Estimates, from a fitted model

compound | ML-estimated forbidden gap [eV]
Cd2.7P2Zn0.3 = 0.79
CdSiAg2S4 = 2.72
Y(AgSe)3 = 1.11
CsLaSeO = 3.49
P1.9As0.1H18WC6Cl4 = 3.14
CeSeCl (P4/nmm) = 2.01
RbZn4Te3As5 = 1.17
SrEr2Te4 = 1.54
Ba0.95Zn0.05V2SeO8 = 2.26
ZnBi2O4 = 2.55
RbSnIBr1.2Cl0.8 = 2.07
CaEuBO4 = 3.74
Mn3Te0.6Se0.4O6 = 2.88
Ho2HfS4.94Te0.06 = 1.50
Zn0.79Cd2.21P2 = 0.87
Cu2H5Pb3N3O5 = 2.14